intermetallic Mn₂Pd₈Bi (C2/m, no. 12) | ML-r2SCAN | unscreened plasma frequency 3.3 eV
titanium tungsten antimonide (Ti₂WSb) (P4₂/mmc, no. 131), (221)-oriented surface | ML-r2SCAN+rVV10 | surface energy per unit area 2.1 J m⁻²
In₂GeTe (I4̄2d, no. 122), temperature: 300 | ML-r2SCAN+rVV10 | Tr(κL)/3 of the isotopically pure material at 300 K (BTE, r2SCAN functional) 6 W m-1 K-1
ruthenium aluminum germanide (Ru₂AlGe) (Fm3̄m, no. 225), (110)-oriented surface | ML-RPBE | ΔE_S (RPBE) -1.5 eV